ML-r2SCAN+rVV10 predicts that BeHg3S4 (110) (P-43m) has an ionization energy of 6.0 eV. ML-r2SCAN+rVV10 gives the (111) surface of Cd6InSb4Br3 (Fm-3m) an ionization energy of 5.3 eV. ML-r2SCAN+rVV10 predicts that PbIBr (101) (Pnma) has an ionization energy of 6.6 eV. ML-r²SCAN gives Rb2BeZrSe4 (001) (Fddd) an ionization energy of 4.8 eV. ML-r2SCAN+U predicts that FrVMo2O8 (10-11) (P-3m1) has an ionization energy of 5.4 eV. ML-r²SCAN predicts that MgBe2As2 (10-11) (P-3m1) has an ionization energy of 4.2 eV. ML-r2SCAN+rVV10 gives AgCuAl2S4 (110) (I-4) an ionization energy of 5.8 eV. ML-r²SCAN predicts that AlZn13CrCd3RuSe20 (001) (P-1) has an ionization energy of 5.0 eV. ML-r2SCAN+U predicts that CrIrO3 (01-12) (R-3) has an ionization energy of 4.9 eV. ML-r²SCAN gives KPrP4O12 (10-1) (P21) (remark: 4f levels left out) an ionization energy of 7.0 eV. ML-r2SCAN+rVV10 predicts that S2O5 (001) (P21) has an ionization energy of 8.6 eV. ML-r²SCAN predicts that KScO2 (101) (Pnma) has an ionization energy of 3.4 eV. ML-r2SCAN+rVV10 gives the (001) surface of TaO(SbO4) (P4/n) an ionization energy of 8.9 eV. ML-r²SCAN predicts that Zn4SiN4 (011) (Pnma) has an ionization energy of 4.4 eV. ML-r²SCAN gives the (101) surface of BiLaS3 (Pnma) an ionization energy of 5.6 eV. ML-r2SCAN+rVV10 gives NaSi2P3 (310) (Cmc21) an ionization energy of 4.9 eV. ML-r²SCAN gives the (11-20) surface of ZnGaAlP2Se (P3m1) an ionization energy of 5.8 eV. ML-r2SCAN+rVV10 predicts that the (0001) surface of CdI2 (P-3m1) has an ionization energy of 6.6 eV. ML-r²SCAN gives Fe2Si3 (112) (P-4c2) an ionization energy of 4.9 eV. ML-r²SCAN predicts that GaAlSb2 (110) (I-42d) has an ionization energy of 4.9 eV. ML-r²SCAN gives the (010) surface of C4H6O2N2 (P21/c) an ionization energy of 6.1 eV. ML-r²SCAN gives the (20-1) surface of Rb4Re2O9 (C2) an ionization energy of 4.8 eV. ML-r²SCAN predicts that K2Mo2O7 (001) (P-1) has an ionization energy of 6.8 eV. ML-r²SCAN gives the (100) surface of CuV2O6 (Pbcn) an ionization energy of 7.4 eV.